These calculated values have been blurred a little, so none is exact

According to approximate HSE06, a complex of a single O atom replacing As and a single Se atom replacing As at nearest-neighbour separation in zinc-blende GaAs (F-43m) (remark: the host may rearrange around O_As–Se_As(0); the host may rearrange around O_As(-1)) has an energy released by the reaction O_As(-1) + Se_As(+1) → O_As–Se_As(0) of 0.87 eV.